Estimates, from a fitted model

Columns: ML-estimated band gap E_g [eV]; ML-estimated volume per atom V₀ [Å³]; ML-estimated shear modulus [GPa]; ML-estimated highest phonon frequency [THz]; ML-estimated formation energy [eV/atom]
Mg2TiSiO6: 4.00 10.0 90 27 -3.19
Ca0.25Sr0.75F2: 10.66 15.4 36 10 -4.22
Tl2S3 (Ia-3): 1.69 26 10 12 -0.23
InHg4As3Br3: 1.69 28 12 7.6 -0.38
KYbPOF5: 3.39 15.6 18 28 -3.32
Cd0.78Mg0.22O: 2.70 12.2 57 13 -1.71
ErTl0.95K0.05S2: 2.04 25 27 8.0 -1.67
K0.98Rb0.02B3P2S10: 3.48 22 11 27 -0.60
WRuO4 (Cmmm, no. 65): 0.87 10.9 90 25 -1.70
TbSe2 (Pa-3, no. 205): 1.02 23 41 6.3 -1.75
KRbZrTe3: 1.16 38 9 6.7 -1.19
AgSb3S5: 1.56 24 13 10 -0.26
Cu2.8Zn4.2GeSe5I: 1.74 22 24 8.1 -0.53
AgPSe2: 1.89 22 14 12 -0.14
TlCS2: 2.63 22 8 36 -0.06
SrBi4Pb2S9: 0.97 25 25 8.3 -0.62